Approximate values from a learned model for materials that may not exist.

ML-r2SCAN run on amorphous SiO2/HfO2 interface modified by an oxide layer of 75 at.% Sr and 25 at.% Be on a cation basis (remark: a learned potential made the glass; this method failed a lab check; the HfO2 is largely crystalline) finished: threshold shift = -0.956 V
ML-r2SCAN run on amorphous SiO2/HfO2 interface modified by an oxide layer of 75 at.% Tc and 25 at.% Sm on a cation basis (remark: a learned potential made the glass; this method failed a lab check; the HfO2 is largely crystalline) finished: threshold shift = -0.287 V